We used a machine-learned model to estimate what the named method would give for every value below; these are not calculations or measurements. Some random noise has been added.

Method: surrogate r2SCAN; property: bulk-to-interface transfer energy (dopant energy at the best interface site minus that in the semiconductor); structure: phosphorus occupying one Si site in the interfacial region of IrO2/Si(001) (remark: an idealized interface); value: -1.35 eV.
Property: segregation energy (final minus initial energy as the dopant leaves the semiconductor interior for the best interface site); system: an interstitial tantalum atom at the plane of contact between VRh3 and Si(111) (remark: an idealized interface); surrogate r2SCAN value: -3.23 eV.
Applied to Cd on SiGe(110) with a single vanadium interstitial at the interface (remark: an idealized interface), surrogate r2SCAN gives the segregation energy (dopant energy at the best interface site minus that inside the semiconductor) as about -1.1 eV.
In the case of the a-Y0.8Ta0.2O1.7/SiGe3(001) heterointerface hosting beryllium on a host lattice site (remark: an idealized interface; a learned potential made the glass), the best-site segregation energy from surrogate r2SCAN is -0.17 eV.
According to surrogate r2SCAN, the interface segregation energy for sulfur at an interstitial site at the interface between W (bcc) and Ge(001) (remark: an idealized interface) equals -1.5 eV.
Surrogate r2SCAN predicts the energy of segregation (dopant at the optimal interface site minus dopant in the semiconductor) for interstitial nitrogen at the boundary between Si(110) and a film of Mo (remark: an idealized interface) to be -2.2 eV.
Modelling LaOs2 (relaxed from COD 1537874) on Si(111) with substitutional magnesium at the interface (remark: an idealized interface) with surrogate r2SCAN, one finds that the bulk-to-interface transfer energy (dopant energy at the best interface site minus that in the semiconductor) is about -3.2 eV.
For the Na_i defect at the boundary between Si(111) and a film of CrGe (FeSi type) (remark: an idealized interface), surrogate r2SCAN gives the segregation energy (final minus initial energy as the dopant leaves the semiconductor interior for the best interface site) as about -1.4 eV.
Within surrogate r2SCAN, the segregation energy (energy change on moving the dopant from inside the semiconductor to its most stable interface site) for substitutional tellurium on the Si site at the junction of Mo3Ge and Si(001) (remark: an idealized interface) comes to -2.7 eV.
Note on the Zr_i defect at the plane of contact between a-Hf0.7Ga0.3O1.85 and SiGe3(001) (remark: an idealized interface; a learned potential made the glass): segregation energy per dopant atom with surrogate r2SCAN is about -5.3 eV.
